Learned estimates of DFT results for materials that may not exist:

[ML-DFT (r2SCAN)] TmCuSe2 in Pnma, at 300 K: κ_lat (grain size 100 nm) = 1.10 W m-1 K-1
[ML-r²SCAN+rVV10 with HSE06 band edges] cubic PbSe (110)/monoclinic Ba3As14 (010): conduction band lineup (PbSe measured from Ba3As14) = -0.80 eV